Values estimated by a neural network for known or invented materials (not calculations).

With ML-r²SCAN, we obtain for Na$_2$CO$_3$ [#15] a predicted least direct gap slope with log volume of -5.90 eV. Calculations on a neutral vacant O site in BVO$_4$ [#63] with ML-r²SCAN yield a change of the net moment by a vacancy of 1.856 μB. Calculations on Sc$_7$V$_2$ZnN$_8$ [#2] with ML-r²SCAN yield a cohesive energy of 6.09 eV/atom. Calculations on ScTeO4F [C2/m] with ML-r2SCAN shifted to the HSE06 gap yield a birefringence at long wavelengths of 0.059.